Within ML-r²SCAN+rVV10, In$_{3}$YTe (P2$_{1}$/m) is found to have an E$_{f}$ of -0.6 eV/atom.

Within ML-r²SCAN+rVV10 with HSE06 band edges, monolayer α-In2Se3 (tetrahedral In down) on HfN(100) (remark: this method failed a lab check) is found to have an n-type Schottky barrier of 0.0 eV.

Within ML-r²SCAN+rVV10 with HSE06 band edges, cubic GaP(111)B/trigonal CaMg$_{2}$As$_{2}$(10$\bar{1}$1) is found to have a valence band offset ΔE$_{v}$ (positive if lower in CaMg$_{2}$As$_{2}$) of -0.1 eV.

Within ML-DFT (r2SCAN), amorphous Mo46Hf30Zr24 oxide (remark: a learned potential made the glass) is found to have a static k value of 16.

Within ML-r²SCAN+rVV10 with HSE06 band edges, the interface between Cu$_{3}$Au(111) and SrF$_{2}$(110) is found to have an n-type Schottky barrier of 4.2 eV.

Within ML-r²SCAN with HSE06 band edges, a nitrogen self-interstitial (N$_{i}$) in Y$_{4}$Ga$_{3}$N$_{7}$ (Cmc2$_{1}$) (Δμ at the growth limit of lowest defect ΔH$_{f}$) (remark: further charges may be stable) is found to have an E$_{form}$ (E$_{F}$ at midgap) of 2.7 eV.

Within ML-DFT (r2SCAN), AgScSeS (C2/m) (remark: without LO-TO splitting) is found to have an ω$_{max}$(Γ) of 310 cm-1.

K$_{4}$CdSbP (P$\bar{4}$2$_{1}$m) was studied in ML-r²SCAN, quasi-harmonic to first order, where its α$_{V}$/3 at room temperature (r2SCAN) equals 28 ×10⁻⁶ K⁻¹.

Within ML-r²SCAN+rVV10, orthorhombic Cu$_{3}$Ge(100) on a rock-salt NaI(100) substrate (remark: this method failed a lab check) is found to have a W$_{sep}$ of 0.3 J m⁻².

Within ML-DFT (r2SCAN), Sr$_{2}$GaNbO$_{6}$ (C2/m) is found to have an electron band mass of 1.6 mₑ.

Within ML-r²SCAN+rVV10, monoclinic HfSe$_{3}$(101) on a cubic Ge(100) substrate (remark: this method failed a lab check) is found to have a W$_{sep}$ of 1.0 J m⁻².

Within ML-DFT (r2SCAN), double perovskite Sr$_{2}$MgMoO$_{6}$ (P2$_{1}$/c) is found to have a static dielectric constant ε$_{0}$ of 23.

Within ML-DFT (r2SCAN), Cr$_{2}$Rh$_{3}$Zn (P4/mmm) is found to have a modulus of rigidity (G) of 89 GPa.

Hf$_{9}$AlGa$_{3}$Mo$_{3}$N$_{20}$ (I$\bar{4}$) was studied in ML-hybrid DFT (HSE06), where its predicted band gap E$_{g}$ equals 0.8 eV.

TiN$_{2}$ (P$\bar{6}$m2) was studied in ML-DFT (r2SCAN), where its bulk modulus equals 240 GPa.

Within ML-DFT (r2SCAN), LaIr2 on InAlAs2(110) is found to have an energy per unit interface area of 0.3 J m⁻².

Within ML-DFT (r2SCAN), a-SiO$_{2}$/(Eu,Y)O$_{x}$/a-HfO$_{2}$ (Eu:Y = 75:25 in the interlayer) (remark: a learned potential made the glass; this method failed a lab check; the HfO2 is largely crystalline) is found to have a V$_{t}$ shift of -0.40 V.

monoclinic SrGa$_{4}$O$_{7}$(001) with a tetragonal PdHg(111) overlayer was studied in ML-r²SCAN+rVV10 with HSE06 band edges (remark: this method failed a lab check), where its n-type Schottky barrier equals 1.7 eV.

Within ML-r²SCAN+rVV10, Ir(111) on YF3(010) (β-YF3 structure) (remark: this method failed a lab check) is found to have a W$_{sep}$ of 0.4 J m⁻².

a (112)-oriented BaPdSn$_{3}$ surface (I4mm) was studied in an ML model of the study of adsorption in HSE06+D4 (starting from r²SCAN's structures), where its ΔE$_{ads}$(CO) at the HSE06-D4 level equals -1.0 eV.

Ca7Te3Se3O (P4/nmm) was studied in ML-r²SCAN and r²SCAN+rVV10, where its static dielectric constant ε$_{0}$ equals 13.

the PdBi$_{2}$/single-layer h-BN contact was studied in ML-r²SCAN+rVV10, where its ideal work of separation (unrelaxed) equals 0.3 J m⁻².

hexagonal CdSe(10$\bar{1}$0) with a Heusler Co$_{2}$FeGa(100) overlayer was studied in ML-r²SCAN+rVV10 with HSE06 band edges (remark: this method failed a lab check), where its n-type Schottky barrier equals 0.0 eV.

Ca$_{3}$Al$_{3}$NbSn$_{2}$O$_{14}$ (P321) was studied in ML-DFT (r2SCAN), where its bulk modulus equals 117 GPa.